Q: What does ML-r²SCAN give for a neutral Lu vacancy defect (Vac_Lu) in LuRhGe (space group P-62m, #189) (Lu-rich limit)?
A: The defect formation energy is 3.75 eV.

Q: What does ML-r2SCANh give for a neutral O vacancy in SnO2 (space group Fdd2) (O-rich)?
A: The defect formation energy is 2.90 eV.

Q: What does ML-r²SCAN give for a neutral Ge vacancy defect (Vac_Ge) in Rb2CdGeSe4 (space group Fddd, #70) (Ge-rich limit)?
A: The defect formation energy is 2.99 eV.

Task: estimate the ML-r²SCAN result for a neutral Ge vacancy defect (Vac_Ge) in Y5Ge3 (space group P63/mcm, #193) (Ge-rich limit).
Answer: defect formation energy 3.70 eV

Q: What does ML-r²SCAN give for a neutral As vacancy defect (Vac_As) in NiCu2As (space group I41/amd, #141) (As-rich limit)?
A: The defect formation energy is 1.48 eV.

Task: estimate the ML-r2SCAN+rVV10 result for a neutral Se vacancy defect (Vac_Se) in RaAgSe2 (space group P-6m2, #187) (Se-rich limit).
Answer: defect formation energy 0.53 eV

Task: estimate the ML-r²SCAN result for a neutral Ge vacancy defect (Vac_Ge) in Pr2Al6Ge3 (space group P-62m, #189) (Ge-rich limit).
Answer: defect formation energy 1.09 eV

Task: estimate the ML-r²SCAN result for a neutral In vacancy in Ba3In11 (space group Immm) (In-rich).
Answer: defect formation energy 0.43 eV

Q: What does ML-r²SCAN give for a neutral V vacancy in V5Al (space group Cmmm) (V-rich)?
A: The defect formation energy is 2.19 eV.

Task: estimate the ML-r²SCAN result for a neutral S vacancy in Ba2NbP5S8 (space group Pmm2) (S-rich).
Answer: defect formation energy 1.29 eV

Task: estimate the ML-r²SCAN result for a neutral O vacancy defect (Vac_O) in Ni8Ti7SbO24 (space group R3, #146) (O-rich limit).
Answer: defect formation energy 3.73 eV

Q: What does ML-r²SCAN give for a neutral O vacancy defect (Vac_O) in normal spinel NiAl2O4 (O-rich limit)?
A: The defect formation energy is 5.94 eV.

Task: estimate the ML-r²SCAN result for a neutral Mg vacancy defect (Vac_Mg) in Mg2Hf3Pt3 (space group P63/mcm, #193) (Mg-rich limit).
Answer: defect formation energy 1.88 eV

Q: What does ML-r²SCAN give for a neutral N vacancy defect (Vac_N) in Mg5Nb3N8 (space group R-3m, #166) (N-rich limit)?
A: The defect formation energy is 2.67 eV.

Q: What does ML-r²SCAN give for a neutral Hg vacancy defect (Vac_Hg) in LiY3Hg2 (space group Cmmm, #65) (Hg-rich limit)?
A: The defect formation energy is 2.15 eV.

Task: estimate the ML-r²SCAN result for a neutral O vacancy defect (Vac_O) in NdCu2Mn5O12 (space group Immm, #71) (O-rich limit).
Answer: defect formation energy 3.06 eV